At the ML-r²SCAN with HSE06 band edges level, the TaGe$_{2}$/Ge(100) metal-semiconductor junction (remark: this method failed a lab check) shows an n-type barrier height of 0.62 eV.